# A fitted model's guesses for possibly hypothetical materials (not simulated directly)

[ML-r2SCAN meta-GGA] Ba3Ga2Co2Si2Rh2 (Immm): compression modulus = 46.6 GPa